ML estimates for real and hypothetical materials.

We ran ML-r2SCAN+rVV10 on BaGa2GeSe6 [P21] and found that its estimated band gap is 2.05 eV. We ran ML-r2SCAN+rVV10 on Li22Cd14Zn8S9 [P-4m2] and found that its estimated band gap is 0.00 eV. When Y2IrP2 [C2/m] is calculated with ML-r2SCAN, the estimated band gap is 0.00 eV. We ran ML-r2SCAN on CaPd5Si2 [Immm] and found that its estimated band gap is 0.00 eV.